Predictions of a model fitted to DFT for known or invented materials

When MgHgSn2P4 (#82) is calculated with ML-DFT (r2SCAN), the piezoelectric voltage constant g_33 maximized over crystal orientation is 12 mV m/N. When Li4ZrSnO6 (#5) is calculated with ML-DFT (r2SCAN), the valence-band density-of-states effective mass is 7.4 m_0.